Values estimated by a neural network for materials that may not exist (not calculations)

AlFeF₅ (C2/c) was studied in ML-r2SCAN+U, with HSE06's ε∞, where its static dielectric constant equals 7.

Within ML-r2SCAN and r2SCAN+rVV10, BeLa₂CaAs₂Se₂ (P4̄3m) is found to have a static dielectric constant of 20.